Surrogate-model predictions

dinickel germanide (001) [Pnma] grown on silver (111) [Fm-3m] was studied in surrogate r2SCAN+rVV10, where its ideal work of separation (W_sep) equals 2.61 J/m2.